Estimated by a model fitted to DFT

{"formula": "monoclinic ZrO2", "case": "single Fe atom replacing Zr adjacent to P substituting for O", "xc": "surrogate HSE06", "pair binding energy (Fe_Zr(-1) + P_O(+3) → Fe_Zr–P_O(+2)) [eV]": 2.34}
{"formula": "zinc-blende BAs", "case": "nearest-neighbour pair of a single Fe atom replacing B and one Re atom in place of a host B atom", "xc": "ML-HSE06", "remark": "shallow levels aren't counted", "0/-1 thermodynamic level (from VBM) [eV]": 1.53}
{"formula": "rutile (TiO2)", "case": "complex of Mg at a Ti site and Nb substituting for Ti", "xc": "ML-HSE06", "remark": "shallow levels aren't counted", "+1/-1 thermodynamic level (from VBM) [eV]": 0.41}
{"formula": "GaSb", "sg": "F-43m", "case": "Be(i)^+2, zinc-blende", "xc": "ML-predicted HSE06", "rate-limiting migration barrier [eV]": 0.55}
{"formula": "HfO2", "sg": "Pca21", "case": "substitutional As on the O sublattice next to La on the Hf site", "xc": "ML-HSE06", "remark": "shallow levels aren't counted", "ε(+2/0) above the valence band maximum [eV]": 2.31}
{"formula": "Hf0.5Zr0.5O2 in hafnia's polar orthorhombic form, with Hf and Zr in alternate (001) planes", "case": "nearest-neighbour configuration of the K_i defect and Ca substituting for Hf", "xc": "surrogate HSE06", "binding energy in the neutral charge state [eV]": 4.55}
{"formula": "α-quartz SiO2", "case": "Fe on the Si sublattice as a nearest neighbour of Na substituting for Si", "xc": "ML-HSE06", "remark": "shallow levels aren't counted", "transition level below conduction band (+2/+1) [eV]": 7.58}
{"formula": "beta-Ga2O3", "sg": "C2/m", "case": "extra, interstitial Li atom beside Ba on the Ga site", "xc": "ML-estimated HSE06", "binding energy (positive if they attract) (Ba_Ga(-1) + Li_i(+1) → Ba_Ga–Li_i(0)) [eV]": 0.7}
{"formula": "Cu2O", "case": "Ti in interstitial configuration with charge +2, cuprite", "xc": "ML-HSE06", "rate-limiting migration barrier [eV]": 0.69}
{"formula": "crystalline InGaZnO4, with Ga and Zn ordered in rows", "case": "vacant In site adjacent to the O_i defect", "xc": "ML-HSE06", "defect-pair binding energy for v_In(0) + O_i(+1) → v_In–O_i(+1) [eV]": 2.28}
{"formula": "alpha-Al2O3", "sg": "R-3c", "case": "Nb substituting for Al paired with Zr on the Al site", "xc": "ML-estimated HSE06", "complex binding energy, Nb_Al(-2) + Zr_Al(-1) → Nb_Al–Zr_Al(-3) [eV]": 1.41}
{"formula": "cubic Y2O3", "sg": "Ia-3", "case": "substitutional C on the O site and a single In atom replacing Y on neighbouring sites", "xc": "ML-HSE06", "remark": "shallow levels aren't counted", "thermodynamic charge transition level (+6/+4) from the valence band [eV]": 2.01}